La4RhAl (F-43m)
functional: ML-DFT (r2SCAN)
mass per unit volume: 6.48 g/cm3

Ca2Co6H3V9 (Pm)
functional: ML-DFT (r2SCAN)
Fermi-level density of states: 0.572 per eV per atom

Na3VO3S (R3c)
functional: ML-DFT (r2SCAN)
predicted logarithmic volume derivative of the minimum direct bandgap: -0.37 eV

Pu2Ni3 (P-3m1)
functional: ML-DFT (r2SCAN)
transverse elastic wave velocity v_t: 1.64 km s⁻¹

F12K2RbTc2Tl (Pmc2_1)
functional: ML-DFT (r2SCAN)
F_vib including zero-point energy at 600 K: -135 meV atom⁻¹

Ag2IrSi (Amm2)
functional: ML-DFT (r2SCAN)
density of states at the Fermi level with spin-orbit coupling: 0.279 per eV per atom

palladium trichloride (P321), at 300 K
functional: ML-DFT (r2SCAN)
median group speed of heat-conducting phonon modes: 1.64 km s⁻¹

ErNi2O5Sc (Cmcm)
functional: ML-r²SCAN+U shifted to the HSE06 gap
birefringence in the long-wavelength limit: 0.048